# Approximate values from a learned model for real and hypothetical materials (not first-principles results)

CdV$_{2}$O$_{6}$ [Ccce, no. 68] | ML-r2SCAN+rVV10 | rigidity modulus: 34 GPa